Machine-learning estimates, not calculations

Within estimated DFT-r2SCAN, C_{i} migration in β-silicon nitride (P6_3/m) (neutral charge state) is found to have a migration barrier of 1.14 eV.

Within surrogate DFT-r2SCAN, Ga migration by the interstitial mechanism in TiO2 (P42/mnm) (rutile, charge +1) is found to have a migration barrier of 0.71 eV.

Within ML-estimated DFT-HSE06, the v_{C}–Te_{C} pair in 4H-silicon carbide (remark: shallow levels aren't counted) is found to have a (0/1-) thermodynamic transition level above the valence band edge of 2.89 eV.

The v_{N}–Mo_{Al} pair in wurtzite aluminum nitride was studied in surrogate DFT-HSE06, where its binding energy (Fermi level at the valence band maximum, positive if bound) equals -2.78 eV.

Within surrogate DFT-HSE06, the F_{O}–Be_{Hf} pair in ordered Hf0.5Zr0.5O2 (Pc) (ordered mixed crystal) (remark: shallow levels aren't counted) is found to have a (1-/3-) thermodynamic transition level above the valence band edge of 5.53 eV.

Within ML-predicted DFT-HSE06, the Fe_{i}–N_{As} pair in zinc-blende gallium arsenide (F-43m) (remark: shallow levels aren't counted) is found to have a (1+/0) thermodynamic transition level above the valence band edge of 0.72 eV.

Within ML-DFT-HSE06, the Pt_{C}–O_{C} pair in carbon (Fd-3m) is found to have a binding energy ((O_{C}-Pt_{C})¹⁻ formed from O_{C}⁰ + Pt_{C}¹⁻, positive if bound) of 4.51 eV.

Within ML-predicted DFT-HSE06, W on Hf's site next to interstitial C in HfO2 (Pca21) (remark: shallow levels aren't counted) is found to have a (3-/4-) thermodynamic transition level above the valence band edge of 5.22 eV.

The Zn_{Si}–B_{Si} pair in zinc-blende Si0.5Ge0.5 (ordered mixed crystal) was studied in estimated DFT-HSE06, where its binding energy ((B_{Si}-Zn_{Si})⁰ formed from B_{Si}¹⁻ + Zn_{Si}⁰ + h⁺, positive if bound) equals 0.17 eV.

Within surrogate DFT-HSE06, the Sb_{In}–Mn_{In} pair in bixbyite indium oxide is found to have a binding energy ((Mn_{In}-Sb_{In})²⁺ formed from Mn_{In}⁰ + Sb_{In}²⁺, positive if bound) of 0.16 eV.

The H_{i}–Na_{Ge} pair in rutile germanium dioxide was studied in surrogate DFT-HSE06 (remark: shallow levels aren't counted), where its (1+/0) thermodynamic transition level above the valence band edge equals 0.48 eV.

Within surrogate DFT-HSE06, the Zr_{Zn}–Br_{Se} pair in zinc-blende ZnSe (F-43m) (remark: shallow levels aren't counted) is found to have a (2+/1+) thermodynamic transition level above the valence band edge of 1.3 eV.